Estimated by a model fitted to DFT

1. monoclinic HfO2 in P21/c, Cu on Hf's site next to Sc on Hf's site: surrogate HSE (remark: shallow levels aren't counted) (-1/-2) double acceptor level above the valence band 1.37 eV
2. 4H-SiC in P6₃mc, hexagonal, (Ga_C + P_C) complex: estimated HSE pair binding energy ((Ga_C–P_C)⁺² from Ga_C⁺¹ + P_C⁺¹, isolated defects minus complex) -0.16 eV